Estimated by a model fitted to DFT

At the ML-estimated HSE06 level, Al on Hf's site next to Cu on Hf's site in monoclinic HfO2 shows a reaction energy gain for Al_Hf(0) + Cu_Hf(+1) → Al_Hf–Cu_Hf(+1) of 1.17 eV.